Surrogate-model predictions

With estimated r2SCAN+rVV10, we obtain for Ti(0001) on SrO(110) (rock salt structure) (remark: this method failed a lab check: a work of adhesion's change between two substrates) a work of separation W_sep of 2.28 J m-2.
Calculations on R-3m NaYS₂ (0001) covered by Pnma PtSi (100) with estimated r2SCAN+rVV10 (remark: this method failed a lab check: work of separation) yield a work of separation W_sep of 0.82 J m-2.
With estimated r2SCAN+rVV10, we obtain for Pm-3n Mo₃Ge (100) covered by Imm2 Cu₂GeTe₃ (010) a work of separation W_sep of 2.5 J m-2.
Calculations on P6₃/mmc LaSeF (10-14) covered by Pm-3m SrMg (100) with estimated r2SCAN+rVV10 (remark: this method failed a lab check: work of separation) yield a work of separation W_sep of 1.28 J m-2.
Calculations on Ama2 Sr₂GeSe₄ (100) covered by Fm-3m LaMg₃ (110) with estimated r2SCAN+rVV10 (remark: this method failed a lab check: work of separation) yield a work of separation W_sep of 1.39 J m-2.
With estimated r2SCAN+rVV10, we obtain for Fd-3m YNi2(111) on R-3m B(10-11) (remark: this method failed a lab check: work of separation) a work of separation W_sep of 4.56 J m-2.
With estimated r2SCAN+rVV10, we obtain for Pnma BiF₃ (010) covered by R32 Ni₃Se₂ (10-11) (remark: this method failed a lab check: work of separation) a work of separation W_sep of 0.45 J m-2.
Calculations on Fddd RuAl2(111) on P3121 Te(10-10) with estimated r2SCAN+rVV10 yield a work of separation W_sep of 1.68 J m-2.
Calculations on Fm-3m Al (100) covered by Fm-3m HfB₁₂ (100) with estimated r2SCAN+rVV10 yield a work of separation W_sep of 2.98 J m-2.
Calculations on P2₁/c LaTaO₄ (100) covered by Fd-3m ZrW₂ (100) with estimated r2SCAN+rVV10 (remark: this method failed a lab check: work of separation) yield a work of separation W_sep of 1.59 J m-2.
Calculations on the Ni (111)–Sr-terminated SrZrO₃ (101) interface with estimated r2SCAN+rVV10 (remark: this method failed a lab check: a work of adhesion's change between two substrates) yield a work of separation W_sep of 1.41 J m-2.
Calculations on P6₃/m Si₃N₄ (10-10) covered by Cmcm TiSi₂ (021) with estimated r2SCAN+rVV10 (remark: this method failed a lab check: work of separation) yield a work of separation W_sep of 1.96 J m-2.